Surrogate-model predictions

compound	symmetry	case	functional	remark	result
HfSiO4	I4_1/amd	complex of Ga incorporated on the Hf sublattice and Mn incorporated on the Si sublattice (GaHf–MnSi)	surrogate hybrid DFT (HSE06)	shallow levels aren't counted	transition level above valence band (+2/+1) 0.54 eV
4H-SiC	P6_3mc	complex of B incorporated on the C sublattice and Sb incorporated on the Si sublattice (BC–SbSi)	ML-estimated hybrid DFT (HSE06)	shallow levels aren't counted	transition level above valence band (+1/0) 0.17 eV
zinc-blende BN	-	complex of Cl in an interstitial position and Cr in an interstitial position (Cl_i–Cr_i)	ML-hybrid DFT (HSE06)	shallow levels aren't counted	transition level above valence band (+2/+1) 2.27 eV
cubic Sc2O3	Ia-3	S on O's site next to Sn on Sc's site	ML-estimated hybrid DFT (HSE06)	shallow levels aren't counted	transition level above valence band (+5/+3) 0.95 eV
anatase TiO2	I4_1/amd	complex of Cu incorporated on the Ti sublattice and F incorporated on the O sublattice (CuTi–FO)	surrogate hybrid DFT (HSE06)	shallow levels aren't counted	transition level above valence band (0/-1) 1.69 eV
beta-Ga2O3	-	complex of La incorporated on the Ga sublattice and S incorporated on the O sublattice (LaGa–SO)	ML-predicted hybrid DFT (HSE06)	shallow levels aren't counted	transition level above valence band (+2/0) 1.8 eV
monoclinic HfO2	-	complex of C incorporated on the Hf sublattice and Lu incorporated on the Hf sublattice (CHf–LuHf)	ML-estimated hybrid DFT (HSE06)	shallow levels aren't counted	transition level above valence band (0/-1) 1.09 eV
diamond-cubic Ge	Fd-3m	complex of substitutional F and substitutional Sn (FGe–SnGe)	estimated hybrid DFT (HSE06)	shallow levels aren't counted	transition level above valence band (+2/+1) 0.11 eV
ZrHfO4	Pc	complex of Fe incorporated on the Hf sublattice and Si incorporated on the Zr sublattice (FeHf–SiZr), ordered alloy structure	ML-predicted hybrid DFT (HSE06)	shallow levels aren't counted	transition level above valence band (-3/-4) 5.33 eV
rutile GeO2	P42/mnm	interstitial H next to interstitial H	surrogate hybrid DFT (HSE06)	shallow levels aren't counted	transition level above valence band (+2/0) 3.52 eV
baddeleyite (ZrO2)	-	complex of Ca incorporated on the Zr sublattice and Sb incorporated on the Zr sublattice (CaZr–SbZr)	estimated hybrid DFT (HSE06)	shallow levels aren't counted	transition level above valence band (-1/-3) 3.93 eV
α-BeO	-	complex of Ti incorporated on the Be sublattice and a vacant Be site (TiBe–VBe)	ML-predicted hybrid DFT (HSE06)	shallow levels aren't counted	transition level above valence band (-1/-2) 6.74 eV
MgO	Fm-3m	Al on Mg's site next to interstitial N	ML-hybrid DFT (HSE06)	shallow levels aren't counted	transition level above valence band (+2/+1) 1.79 eV
2H-WSe2	-	complex of As incorporated on the Se sublattice and O in an interstitial position (As_Se–O_i)	ML-hybrid DFT (HSE06)	shallow levels aren't counted	transition level above valence band (0/-1) 0.34 eV
alpha-quartz SiO2	P3221	Hf on Si's site next to Te on O's site	surrogate hybrid DFT (HSE06)	shallow levels aren't counted	transition level above valence band (0/-1) 7 eV
β-Si3N4	-	complex of C incorporated on the N sublattice and Na in an interstitial position (C_N–Na_i)	ML-predicted hybrid DFT (HSE06)	shallow levels aren't counted	transition level above valence band (+2/+1) 0.39 eV
alpha-Al2O3	R-3c	complex of Y incorporated on the Al sublattice and Ni in an interstitial position (Y_Al–Ni_i)	ML-hybrid DFT (HSE06)	shallow levels aren't counted	transition level above valence band (0/-1) 7.52 eV
wurtzite ZnO	P63mc	Mo on Zn's site next to interstitial Li	estimated hybrid DFT (HSE06)	shallow levels aren't counted	transition level above valence band (+3/+2) 1.34 eV
bixbyite In2O3	Ia-3	complex of Ta incorporated on the In sublattice and N in an interstitial position (Ta_In–N_i)	ML-predicted hybrid DFT (HSE06)	shallow levels aren't counted	transition level above valence band (+3/+2) 1.08 eV
sinoite (Si2N2O)	-	complex of Al incorporated on the Si sublattice and F incorporated on the N sublattice (AlSi–FN)	surrogate hybrid DFT (HSE06)	shallow levels aren't counted	transition level above valence band (+1/-1) 3.82 eV
bixbyite Y2O3	-	complex of P incorporated on the Y sublattice and H in an interstitial position (P_Y–H_i)	surrogate hybrid DFT (HSE06)	shallow levels aren't counted	transition level above valence band (+3/+1) 2.68 eV
zinc-blende GaAs	F-43m	Se on As's site next to interstitial K	ML-predicted hybrid DFT (HSE06)	shallow levels aren't counted	transition level above valence band (+2/0) 1.21 eV
diamond cubic Si	-	complex of substitutional B and substitutional Cl (BSi–ClSi)	ML-predicted hybrid DFT (HSE06)	shallow levels aren't counted	transition level above valence band (+2/+1) 0.61 eV
diamond (C)	-	complex of substitutional In and Co in an interstitial position (In_C–Co_i)	ML-estimated hybrid DFT (HSE06)	shallow levels aren't counted	transition level above valence band (0/-1) 4.92 eV
wurtzite AlN	P63mc	Zr on Al's site next to interstitial Al	ML-estimated hybrid DFT (HSE06)	shallow levels aren't counted	transition level above valence band (-1/-2) 5.45 eV